A fitted model's guesses for possibly hypothetical materials (not calculations)

- In15Cu5Sn9SbPd4 (R3): ML-r2SCAN plasma frequency 4.0 eV